Task: estimate the ML-r2SCAN meta-GGA result for Hf2RuSi2 (space group P4/mbm, no. 127).
Answer: real part of the dielectric function at 633 nm 10.1

Task: estimate the ML-r2SCAN meta-GGA result for Pt2W3 (space group R-3m, no. 166).
Answer: longitudinal speed of sound 4.75 km s⁻¹

Q: What does ML-r2SCAN+rVV10 give for BiPO4 (space group Pnma, no. 62) (T/K = 300)?
A: The percent of heat-carrying phonon scattering due to four-phonon processes is 14.3.

Task: estimate the ML-r2SCAN meta-GGA result for MgNiIn2 (space group Cmcm, no. 63).
Answer: Poisson's ratio (μ) 0.321